Estimated by a model fitted to DFT

## MgCN2(01-12)/SnO2(110) interface
surrogate r²SCAN+rVV10 results
W_sep: 0.91 J m⁻²

## Cu6Sn5(100)/CaPtO3(010) interface
surrogate r²SCAN+rVV10 results
remark: this method failed a lab check: work of separation
W_sep: 2.88 J m⁻²

## Li3Sb(100)/FeSi(100) interface
surrogate r²SCAN+rVV10 results
W_sep: 1.92 J m⁻²

## I4/mmm NbPd3(001) on Pnma SrHfO3(101)
surrogate r²SCAN+rVV10 results
remark: this method failed a lab check: work of separation
W_sep: 2.51 J m⁻²